Estimated by a model fitted to DFT

Crystal & Space group & Case & Theory & Result \\
\hline
4H-carborundum & #186 & vanadium dopant on a carbon site next to a chlorine dopant on a carbon site & ML-HSE06 & association energy for Cl$_\text{C}^{-}$ + vanadium$_\text{C}^{-}$ -> (Cl$_\text{C}$-vanadium$_\text{C}$)$^{2-}$ (positive = bound) 0.52 eV \\
HfO2 & - & interstitial Pd atom in charge state +2, polar orthorhombic & estimated r2SCAN & migration barrier 2.28 eV \\
m-zirconium(IV) oxide & - & complex of an O vacancy defect and interstitial vanadium & ML-HSE06 & association energy (Vac(O)^{0} + vanadium(i)^{+1} ⇌ (Vac(O)-vanadium(i))^{+1}, positive means attraction) 1.3 eV \\